Estimated by a model fitted to DFT

BaSiF6(11-20) (R-3m) on a BaTiO3(11-20) (R3m) substrate by surrogate r2SCAN+rVV10 => work of separation (WoS) 0.53 J/m²
Li(110) (Im-3m) on a BaSiO3(001) (P212121) substrate by surrogate r2SCAN+rVV10 (remark: this method failed a lab check: work of separation) => work of separation (WoS) 0.67 J/m²
TaSb2(001) (C2/m) on a GaSe(0001) (P63/mmc) substrate by surrogate r2SCAN+rVV10 (remark: this method failed a lab check: work of separation) => work of separation (WoS) 0.74 J/m²
Cmcm CrB(111) on I4/mmm Mn2Au(110) by surrogate r2SCAN+rVV10 => work of separation (WoS) 3.3 J/m²
Ag3Sn(001) (Pmmn) on a Ba3P4(010) (Fdd2) substrate by surrogate r2SCAN+rVV10 (remark: this method failed a lab check: work of separation) => work of separation (WoS) 0.87 J/m²
HfB2(11-20) (P6/mmm) on a La2Si2O7(001) (P21/c) substrate by surrogate r2SCAN+rVV10 (remark: this method failed a lab check: work of separation) => work of separation (WoS) 1.73 J/m²
Zr5Al3C(10-11) (P63/mcm) on a Sr2NI(10-14) (R-3m) substrate by surrogate r2SCAN+rVV10 (remark: this method failed a lab check: work of separation) => work of separation (WoS) 1.58 J/m²
La(111) bonded to Sr-ended SrZrO3(101) by surrogate r2SCAN+rVV10 (remark: this method failed a lab check: a work of adhesion's change between two substrates) => interfacial cleavage energy 1.29 J/m²
Fm-3m Pd(110) on Fm-3m Xe(110) by surrogate r2SCAN+rVV10 (remark: this method failed a lab check: work of separation) => work of separation (WoS) 0.29 J/m²
FeRh(100) (Pm-3m) on a Ti2InN(0001) (P63/mmc) substrate by surrogate r2SCAN+rVV10 => work of separation (WoS) 4.3 J/m²
Pm-3m ZrRh3(100) on Fm-3m LaSe(100) by surrogate r2SCAN+rVV10 => work of separation (WoS) 2.74 J/m²
Fm-3m Rh(110) on Immm K2PtS2(011) by surrogate r2SCAN+rVV10 (remark: this method failed a lab check: work of separation) => work of separation (WoS) 1.27 J/m²